Rough figures, taken from calculations and perturbed at random

Crystal & Case & Functional & Ε(+1/0) − E_V [eV] \\
\hline
3C-SiC & O-on-C substitution immediately neighbouring the V_C defect & approximate HSE06 & 1.13 \\